Estimates for ideal, clean interfaces

- Cu(111) [Fm-3m] deposited on NbSb2(20-1) [C2/m]: ML-predicted r2SCAN+rVV10 interface separation energy 2.22 J m⁻²